Estimates, from a fitted model

Columns: ML-estimated Debye characteristic temperature [kelvins]; ML-estimated bulk modulus [gigapascals]
AgMg₂InTe₄, 176, 37.4
SrSc2Sn2, 268, 51
Li8Y3ReW6O30, 401, 93
Sn₀.₄₂Sb₀.₅₈Se, 186, 40.3
TbCr₆Si₆ (P6/mmm, #191), 640, 151
ZrVInC, 422, 150
cadmium nitride, 279, 112
Mo₃In, 410, 209